amorphous La₀.₆Ta₀.₄O₁.₉/SiGe₃ insulator-semiconductor interface / ML-r²SCAN with hybrid band edges (remark: a learned potential made the glass; this method failed a lab check) / electron barrier 2.35 eV
amorphous Hf₂B₂O₇/ML tungsten diselenide insulator-semiconductor interface / ML-r²SCAN with hybrid band edges (remark: a learned potential made the glass; this method failed a lab check) / electron barrier 1.74 eV